Q: What does ML-r²SCAN give for a neutral vacancy on the Sc sublattice (V_Sc) in ScBeKS₃ (Cmcm) (under scandium-rich conditions)?
A: The E_form is 8.68 eV.

Q: What does ML-r²SCAN give for a neutral vacancy on the Cu sublattice (V_Cu) in Cu₂CaSb₂ (P4/nmm) (under copper-rich conditions)?
A: The E_form is -0.04 eV.

Task: estimate the ML-r²SCAN result for a neutral vacancy on the C sublattice (V_C) in GaMo₂Ti₂C₃ (P6₃/mmc) (under carbon-rich conditions).
Answer: E_form 0.50 eV

Q: What does ML-r²SCAN give for a neutral vacancy on the Ag sublattice (V_Ag) in Sn₂AuAg₆ (C2/c) (under silver-rich conditions)?
A: The E_form is 0.32 eV.

Q: What does ML-r²SCAN give for a neutral vacancy on the Ag sublattice (V_Ag) in Ag₇Pt₃ (Im3̄m) (under silver-rich conditions)?
A: The E_form is 0.98 eV.

Q: What does ML-r2SCAN+rVV10 give for a neutral vacancy on the Se sublattice (V_Se) in WSe₂ (R3m) (under selenium-rich conditions)?
A: The E_form is 3.17 eV.

Q: What does ML-r2SCAN+rVV10 give for a neutral vacancy on the Pd sublattice (V_Pd) in PdBa₃ (Cmcm) (under palladium-rich conditions)?
A: The E_form is 1.34 eV.

Task: estimate the ML-r²SCAN result for a neutral vacancy on the Be sublattice (V_Be) in Pd₅Be₃ (Cmmm) (under beryllium-rich conditions).
Answer: E_form 1.57 eV

Q: What does ML-r²SCAN give for a neutral O vacancy in Na3U4O12 (Im-3) (O-rich)?
A: The E_form is 4.66 eV.

Q: What does ML-r2SCAN+rVV10 give for a neutral vacancy on the Ge sublattice (V_Ge) in GeBi₂Te₄ (R3̄m) (under germanium-rich conditions)?
A: The E_form is 0.51 eV.

Task: estimate the ML-r²SCAN result for a neutral Y vacancy in Ca2YSbO6 (R3) (Y-rich).
Answer: E_form 14.12 eV

Task: estimate the ML-r2SCAN+rVV10 result for a neutral Se vacancy in PtGeSe4 (P2/c) (Se-rich).
Answer: E_form 1.66 eV